Machine-learning estimates, not calculations

{"formula": "cubic MgTe2 (110) on pyrochlore Lu2Sn2O7 (110)", "xc": "ML-predicted r²SCAN+rVV10", "interfacial work of separation [J/m^2]": 0.97}
{"formula": "δ-NbN (100) on tetragonal Ca2ZnN2 (001)", "xc": "ML-predicted r²SCAN+rVV10", "remark": "this method failed a lab check: work of separation", "interfacial work of separation [J/m^2]": 1.39}
{"formula": "cubic HfC (100) on hexagonal TlInS2 (0001)", "xc": "ML-predicted r²SCAN+rVV10", "remark": "this method failed a lab check: work of separation", "interfacial work of separation [J/m^2]": 0.45}
{"formula": "Fm-3m NbN(100) on P42/mnm V8N(100)", "xc": "ML-predicted r²SCAN+rVV10", "interfacial work of separation [J/m^2]": 3.96}
{"formula": "tetragonal Cu2S (102) on cubic BAs (111)A", "xc": "ML-predicted r²SCAN+rVV10", "interfacial work of separation [J/m^2]": 0.55}
{"formula": "orthorhombic VB (010) on trigonal SrZn2P2 (0001)", "xc": "ML-predicted r²SCAN+rVV10", "remark": "this method failed a lab check: work of separation", "interfacial work of separation [J/m^2]": 2.69}
{"formula": "I4/mmm K2MgH4(001) on Fd-3m Ge(100)", "xc": "ML-predicted r²SCAN+rVV10", "interfacial work of separation [J/m^2]": 1}
{"formula": "α-MoGe2 (100) on bcc Nb (110)", "xc": "ML-predicted r²SCAN+rVV10", "interfacial work of separation [J/m^2]": 3.93}
{"formula": "orthorhombic NbB (001) on β′-TaRu (101)", "xc": "ML-predicted r²SCAN+rVV10", "interfacial work of separation [J/m^2]": 4.6}
{"formula": "anti-ThCr2Si2-type Gd2BiO2 (001) on tetragonal SrS2 (001)", "xc": "ML-predicted r²SCAN+rVV10", "remark": "this method failed a lab check: work of separation", "interfacial work of separation [J/m^2]": 3.26}
{"formula": "P63/mmc BN(0001) on P-3m1 CaI2(0001)", "xc": "ML-predicted r²SCAN+rVV10", "interfacial work of separation [J/m^2]": 0.2}
{"formula": "Nb(110) on MgB-ended MgB2(10−14) (aluminium diboride structure)", "xc": "ML-predicted r²SCAN+rVV10", "remark": "this method has passed no lab check, and failed one on pairs that react", "interfacial work of separation [J/m^2]": 3.2}
{"formula": "rhombohedral LaCuO3 (10-14) on tetragonal TaO2 (100)", "xc": "ML-predicted r²SCAN+rVV10", "interfacial work of separation [J/m^2]": 3.11}
{"formula": "cubic LaH2 (111) on fluorite-type NiSi2 (111)", "xc": "ML-predicted r²SCAN+rVV10", "interfacial work of separation [J/m^2]": 2.65}
{"formula": "cubic NdSe (100) on tetragonal Ba2SnO4 (001)", "xc": "ML-predicted r²SCAN+rVV10", "remark": "this method failed a lab check: work of separation", "interfacial work of separation [J/m^2]": 1.23}
{"formula": "cubic LaSb (100) on hexagonal CdS (10-10)", "xc": "ML-predicted r²SCAN+rVV10", "remark": "this method failed a lab check: work of separation", "interfacial work of separation [J/m^2]": 0.76}
{"formula": "monoclinic HfTe3 (001) on tetragonal MoSi2 (110)", "xc": "ML-predicted r²SCAN+rVV10", "interfacial work of separation [J/m^2]": 1.19}
{"formula": "Im-3m Li(110) on Cmcm Pd3S(001)", "xc": "ML-predicted r²SCAN+rVV10", "interfacial work of separation [J/m^2]": 3}
{"formula": "P21/m NbSe3(001) on Fd-3m Si(111)", "xc": "ML-predicted r²SCAN+rVV10", "remark": "this method failed a lab check: work of separation", "interfacial work of separation [J/m^2]": 1.76}
{"formula": "Sc (0001) deposited on AlN (11−20) (wurtzite type)", "xc": "ML-predicted r²SCAN+rVV10", "remark": "this method failed its lab check", "interfacial work of separation [J/m^2]": 2.8}
{"formula": "trigonal B2O3 (01-11) on cubic TiCoSb (110)", "xc": "ML-predicted r²SCAN+rVV10", "interfacial work of separation [J/m^2]": 0.45}
{"formula": "Im-3m W(100) on Fm-3m LaMg3(111)", "xc": "ML-predicted r²SCAN+rVV10", "interfacial work of separation [J/m^2]": 3.27}
{"formula": "Pm-3m YbIn(111) on Pm-3m NbIr3(100)", "xc": "ML-predicted r²SCAN+rVV10", "interfacial work of separation [J/m^2]": 3.61}
{"formula": "P63/mmc Hf2S(10-10) on Cmcm FeAl6(001)", "xc": "ML-predicted r²SCAN+rVV10", "interfacial work of separation [J/m^2]": 2.25}